Approximate values from a learned model for possibly hypothetical materials.

Formula; Space group; System; Functional; Remark; Result
V(CN2)N; C2, no. 5; -; ML-r²SCAN+rVV10; -; predicted band gap 0.14 eV
double-layer YS2; -; -; ML-r²SCAN+rVV10; this method failed a lab check; work of separation 0.364 J/m²
Cs2Na4Zn2O5; P42/mnm, no. 136; sodium–cesium anti-site defect pair, charge: 0; ML-r²SCAN; -; energy to exchange two nearby atoms 1.15 eV
NiCa2F8; C2/m, no. 12; -; ML-r²SCAN+U; -; predicted band gap 1.67 eV